Machine-learning estimates, not calculations

[ML-predicted HSE06] α-Al2O3, interstitial H directly beside the Cu_i defect: binding energy, neutral complex from neutral partners = 4.07 eV
[ML-estimated HSE06] bulk hexagonal BN, extra, interstitial Mn atom beside a Ga atom occupying a B site (remark: shallow levels aren't counted): 0/-1 level relative to the VBM = 4.56 eV
[ML-estimated HSE06] zinc-blende CdTe (F-43m), P occupying one Cd site in the first coordination shell of Mg on the Cd sublattice (remark: shallow levels aren't counted): transition level above valence band (+1/-1) = 1.3 eV
[estimated HSE06] zinc-blende GaAs, F_As substitution paired with an O_i interstitial: binding energy (positive if they attract) (Fermi level at the conduction band's bottom) = 0.87 eV
[ML-estimated r2SCAN] SiC, Mo_C bound to a nearest-neighbour C vacancy in the 0 charge state, 3C: rate-limiting migration barrier = 5.31 eV
[surrogate HSE06] wurtzite AlN (P63mc), complex of Re in place of one Al atom and Sn on the Al site: pair binding energy at total charge -1 = 0.85 eV
[ML-predicted HSE06] hexagonal GaN, Si on Ga's site next to Y on Ga's site: defect-pair binding energy for Si_Ga(+1) + Y_Ga(0) → Si_Ga–Y_Ga(+1) = 0.14 eV
[surrogate r2SCAN] bulk 2H-WSe2, 0 state of mobile interstitial Ge: migration barrier = 1.03 eV
[ML-predicted HSE06] anatase TiO2, Ba_Ti-Li_i complex (remark: shallow levels aren't counted): transition level below conduction band (+1/-1) = 2.14 eV
[ML-r2SCAN] polar orthorhombic HfO2, Ni on interstitial sites with charge +1: migration energy = 1.66 eV
[ML-estimated HSE06] beta-Si3N4, Se_N-Zn_Si pair: binding energy (attraction positive) for Se_N(+1) + Zn_Si(0) → Se_N–Zn_Si(+1) = 1.28 eV
[surrogate HSE06] rhombohedral LaAlO3, La monovacancy with a vacancy on the La sublattice as its nearest neighbour: energy released by the reaction v_La(-1) + v_La(-1) → v_La–v_La(-2) = 1.17 eV
[estimated HSE06] InGaZnO4 (P2/m), Al atom occupying a Zn site paired with substitutional Zn on the O sublattice, an ordered alloy: binding energy (positive if they attract) (Al_Zn(+1) + Zn_O(-1) → Al_Zn–Zn_O(0)) = 0.79 eV
[estimated r2SCAN] GaSb (F-43m), interstitial Ni diffusion, zinc-blende, charge +1: migration barrier = 0.24 eV
[estimated HSE06] 2H-WS2 (P63/mmc), O at a site normally held by S paired with P occupying one W site at nearest-neighbour distance: binding energy (positive if they attract) (O_S(0) + P_W(0) → O_S–P_W(0)) = 0.07 eV
[ML-predicted HSE06] Hf0.5Zr0.5O2 in hafnia's polar orthorhombic form, with Hf and Zr in alternate (001) planes, Ge on Hf's site next to Lu on Hf's site (remark: shallow levels aren't counted): -1/-3 thermodynamic level (from VBM) = 4.38 eV
[surrogate HSE06] monoclinic ZrO2, Nb on Zr's site next to Ta on Zr's site: binding energy associated with Nb_Zr(0) + Ta_Zr(+1) → Nb_Zr–Ta_Zr(+1) = 0.06 eV
[ML-HSE06] cubic Y2O3, carbon atom occupying an oxygen site paired with nitrogen in place of one oxygen atom: energy gain upon C_O(+1) + N_O(-1) → C_O–N_O(0) = 1.82 eV
[ML-estimated HSE06] bixbyite In2O3, Al on the In site next to an extra, interstitial Cr atom (remark: shallow levels aren't counted): location of ε(+2/+1) above the valence band edge = 2.21 eV
[surrogate HSE06] rutile GeO2, F on O's site next to interstitial Fe: association energy for F_O(+1) + Fe_i(0) → F_O–Fe_i(+1) = 0.33 eV
[surrogate HSE06] rutile SnO2 (P42/mnm), Cl on the O sublattice with Cl at a site normally held by O as its nearest neighbour: binding energy of the pair in charge state +2 = -0.12 eV
[estimated HSE06] SiO2 (P3221), interstitial gold diffusion, α-quartz, charge 0: migration energy = 0.32 eV
[ML-HSE06] tetragonal SrTiO3 (I4/mcm), Te_O-Be_i pair: neutral binding energy = 0.06 eV
[ML-HSE06] zincite (ZnO), In_Zn-Zn_O pair (remark: shallow levels aren't counted): energy of the +2/+1 transition above the valence band top = 1.32 eV